P42/mnm tin dioxide (110) with a P63/mmc vanadium phosphide (10-10) overlayer / ML-r2SCAN+rVV10 (remark: this method failed a lab check) / work of separation 1.42 J m⁻²
Pbam lead zirconate (001) covered by Pm-3m ErMg(100) / ML-r2SCAN+rVV10 with HSE06 band edges (remark: this method failed a lab check; 4f levels left out) / Φ_Bn 0.09 eV
BaZnCu3(1 1 0) slab (space group I4mm, No. 107) / ML-r2SCAN meta-GGA / surface energy per unit area 0.76 J m⁻²
LiNi4CoO6 (space group C2/m) / ML-r2SCAN meta-GGA / static relative permittivity 12.7
copper(001) bonded to BaO-terminated barium titanate (001) (cubic perovskite structure) / ML-r2SCAN+rVV10 with HSE06 band edges / Φ_Bn 2.08 eV
Sc2S3 (space group Fddd), Sc migration by the interstitial mechanism, charge: 3, path: the easiest / ML-r2SCAN+rVV10 on a learned potential's paths / diffusion energy barrier 2.12 eV
BiGeAsO6 (space group P-31c, No. 163) / ML-r2SCAN meta-GGA / static relative permittivity 24.9
BaLaIr2Pd2 (space group P-3m1) / ML-r2SCAN meta-GGA / bulk modulus 103 GPa
a-Nd0.8Zr0.2O1.6/4H-SiC / ML-r2SCAN with hybrid band edges (remark: a learned potential made the glass; this method failed a lab check; 4f levels left out) / ΔE_c (Nd0.8Zr0.2O1.6 relative to 4H-SiC) -0.02 eV
Sr2Pd12P7(0001) slab (space group P-3, No. 147) / an ML model of the study of adsorption in HSE06 (starting from r2SCAN's structures) / E_ads of NH3 (HSE06) -0.87 eV
Hg8Cd3WTe8S4 (space group Cm, No. 8) / ML-r2SCAN meta-GGA / G 11.5 GPa
amorphous La52Ca28Hf20 oxide / ML-r2SCAN+rVV10 (remark: a learned potential made the glass) / elastic modulus 84 GPa
amorphous Ta61P24Ti15 oxide / ML-r2SCAN+rVV10 (remark: a learned potential made the glass) / volumetric mass density 5.76 g/cm3
phosphorene monolayer in contact with dicalcium nitride / ML-r2SCAN+rVV10 / unrelaxed work of separation W_sep 1.83 J m⁻²
Y2Cu2Ti3O10(0 1 0) slab (space group Cmce, No. 64) / ML-r2SCAN meta-GGA / E_vac − E_VBM 5.67 eV
Ti2Ga2N (space group P21/m), (001) surface / ML-DFT (PBEsol) / vacuum work function 4.33 eV
YNi12Pd3 (space group P4/mmm, No. 123) / ML-r2SCAN meta-GGA / G 72 GPa
KZnTcH2F14 (space group P1, No. 1) / ML-r2SCAN+rVV10 / m_e* 16.2 m0
CdSi4O4·2H2O (space group P21/c, No. 14) / ML-r2SCAN+rVV10 / hole mass 2.39 m0
P21/c lanthanum tantalate (001) grown on Imm2 SrSi6N8(010) / ML-r2SCAN+rVV10 with HSE06 band edges / ΔE_v (LaTaO4 relative to SrSi6N8) -1.83 eV
cobalt aluminide (110) bonded to zinc aluminate (001) (spinel structure) / ML-r2SCAN+rVV10 (remark: this method failed a lab check) / work of separation 0.99 J m⁻²
SrCuInN3 (space group Cmcm, No. 63) / ML-r2SCAN+rVV10 / bulk modulus 108 GPa
BaSbAsO6 (space group P312, No. 149) / ML-r2SCAN meta-GGA / static relative permittivity 9.8
HfZrFe2Ru2Si2 (space group P-4m2, No. 115) / ML-HSE06 hybrid DFT / predicted E_gap 1.34 eV